# Approximate values from a learned model (not simulated directly)

ML-r2SCAN+rVV10 with HSE06 band edges run on Co₂FeAl(110) contact on Ba₃Cs₂O₈(0001) [R3̄m] (remark: this method failed a lab check) finished: electron injection barrier = 3.08 eV
ML-r2SCAN meta-GGA run on Ag₅SiO₄(1 0 0) slab (Pnnm, #58), from the bulk band edges finished: E_vac − E_VBM = 5.63 eV
ML-r2SCAN+rVV10 with HSE06 band edges run on HgCd₂S₃ (Cc, #9), bromine-on-sulfur substitution, under the most favorable growth conditions for the defect (remark: further charges may be stable) finished: formation energy for EF in the middle of the band gap = 0.00 eV
ML-DFT (PBEsol) run on CdCuSb(2 1 0) slab (F4̄3m, #216) finished: surface energy per unit area = 0.66 J m⁻²
ML-r2SCAN+rVV10 run on amorphous 72.4ZrO₂·17.2Y₂O₃·5.5Al₂O₃·4.9TiO₂ (remark: a learned potential made the glass) finished: formation energy per atom = -3.69 eV per atom
ML-HSE06 hybrid DFT run on Hf₂FePdAs₂ (Pm, #6), indium-on-arsenic substitution (remark: further charges may be stable) finished: transition level ε(0/-) measured from the VBM = 0.20 eV
ML-r2SCAN with HSE06 band edges run on Zr₅Ge₃–AlSb(001) interface (remark: this method failed a lab check) finished: electron injection barrier = 0.96 eV
ML-r2SCAN+rVV10 run on bilayer HfZrSe4 (remark: this method failed a lab check) finished: work of adhesion = 0.285 J m⁻²
ML-r2SCAN+rVV10 run on Bi(0001) bonded to Ta-ended Ta₂N(0001) (ε-Fe2N type) (remark: this method failed a lab check) finished: interfacial work of separation = 1.98 J m⁻²
ML-r2SCAN+rVV10 run on KBr(100) on Ag(111) (remark: this method failed a lab check) finished: interfacial work of separation = 0.48 J m⁻²
ML-r2SCAN+rVV10 with HSE06 band edges run on Pm-3m TiRu(110) on Pm-3m BaZrO3(100), fit 2 (remark: this method failed a lab check) finished: electron injection barrier = 0.93 eV
ML-r2SCAN meta-GGA run on Mg2Rh5AsV2 (P4/mbm), neutral Mg vacancy, Mg-rich finished: defect formation energy = 2.37 eV